Approximate values from a learned model for known or invented materials (not calculations).

Within ML-DFT-HSE06, CaMoO₄ (calcium molybdate) (I4₁/amd) is found to have a clamped-ion dielectric permittivity ε(∞) of 3.12.

Within ML-DFT-r2SCAN, AgVMoTeO₈ (P2/c) is found to have an electronic contribution to the dielectric constant from r2SCAN of 5.00.

Within ML-r²SCAN+U and HSE06, NiTi(VO4)2 (R3) is found to have a clamped-ion dielectric permittivity ε(∞) of 4.70.

Within ML-DFT-r2SCAN, Ba₃ScSb₃ (Cmce) is found to have an electronic contribution to the dielectric constant from r2SCAN of 8.5.